* CsNaO (I4/mmm), Ba on Cs's site: ML-r2SCAN+rVV10 with HSE06 band edges (remark: further charges may be stable) donor level (0/1+) above Ev 3.0 eV
* CdZnP4 (I-4m2), interstitial P: ML-DFT-HSE06 (remark: further charges may be stable) donor level (0/1+) above Ev 0.8 eV
* Ba1 O7 Te2 Zn1 (Ama2), C on the O site (CO): ML-DFT-HSE06 (remark: further charges may be stable) donor level (0/1+) above Ev 2.6 eV
* As2 Ba1 Zn2 (Pnma), Al on the Zn site (AlZn): ML-DD-RSH-CAM (remark: further charges may be stable) donor level (0/1+) above Ev 0.8 eV
* BaZn2(AsO4)2 (P21/c), Tb on Ba's site: ML-DD-RSH-CAM (remark: further charges may be stable; 4f levels left out) donor level (0/1+) above Ev 6.0 eV
* Ge1 O4 Ti1 (F-43m), Nb on the Ti site (NbTi): ML-r2SCAN with HSE06 band edges (remark: further charges may be stable) donor level (0/1+) above Ev 4.4 eV
* BaLa2PtO5 (P4/mbm), Cl on O's site: ML-DD-RSH-CAM (remark: further charges may be stable) donor level (0/1+) above Ev 3.4 eV
* ordered CdSn0.5Si0.5As2 (I-4), Sc on the Cd site (ScCd): ML-r2SCAN+rVV10 with HSE06 band edges (remark: further charges may be stable) donor level (0/1+) above Ev 0.9 eV
* ordered Ga0.25Al0.75N (P-43m), Si on the Ga site (SiGa): ML-DFT-HSE06 (remark: further charges may be stable) donor level (0/1+) above Ev 4.6 eV
* Hg2 Se3 Zn1 (Fdd2), Zn self-interstitial (Zn(i)): ML-r2SCAN with HSE06 band edges (remark: further charges may be stable) donor level (0/1+) above Ev 0.6 eV
* Cu1 Li5 O3 (P3m1), Mg on the Li site (MgLi): ML-DFT-HSE06 (remark: further charges may be stable) donor level (0/1+) above Ev 2.6 eV
* Cu2 O4 W1 (P-1), H on the O site (HO): ML-r2SCAN with HSE06 band edges (remark: further charges may be stable) donor level (0/1+) above Ev 1.2 eV